Estimates, from a fitted model

Columns: ML-estimated indentation hardness [GPa]; ML-estimated thermal conductivity [W/(m K)]
AsPRh = 11.5, 18.8
Rb₀.₉K₀.₁B₅.₆₇ = 22.5, 34.5
TaC₀.₃₅₃₄Se₀.₅₇₆₆ = 6.4, 14.0
Cr₃Ge₂ = 5.2, 2.50
P-1 Ga₂(FeSi)₃ = 7.8, 5.7
Mn₂.₆₆Rh₅C₀.₅B₁.₅ = 6.7, 12.0
I4/mmm HoMn₂Pt₂ = 4.56, 19.0
Mn₀.₀₁₈₈Zn₀.₀₀₁₂MoSe₂ = 3.63, 25.3
SrPPt2.51Pd0.49 = 5.2, 12.8
CeMnGe₃ = 4.40, 5.1
Mg₂.₉₉Y₀.₀₁Sb₀.₉₁Bi₁.₀₉ = 0.62, 1.23
AgGeS = 1.29, 0.54
TiPdSn = 5.1, 7.9
AsNbMoW = 8.1, 26.1
Ga₃B = 5.1, 37.6
ErB₄Mo = 23.0, 14.1
PrAg₀.₈Cu₀.₂As₂ = 3.18, 10.2
MnPSr₂ = 2.47, 2.68
Ba3In4O9 = 5.9, 3.21
P2₁/c Sc₄C₇ = 12.3, 11.9
P₂Te = 3.09, 5.6
Fm-3m Ti₀.₉₅W₀.₀₅C = 30.7, 36.6
Y0.74Sc0.26Al3 = 2.73, 40.0
P0.8Ta1.2Se = 5.9, 7.5
SrLuAgS₃ = 2.27, 1.27
AlGa₅As₆ = 6.5, 11.8
Y0.95Ho0.05H2.9 = 6.3, 5.1
Rh₃C = 5.7, 22.1
SrYCuS₃ = 2.87, 1.68
Ho₂V₂₉ = 4.23, 14.3
NbTe₂Au₃S₂ = 2.01, 0.82
Sr3As2 = 1.99, 1.51